Learned estimates of DFT results (not simulated directly)

| formula | theory | remark | static relative permittivity |
|---|---|---|---|
| amorphous Sn54Zn30Zr16 oxide | ML-DFT-r2SCAN | a learned potential made the glass | 15.9 |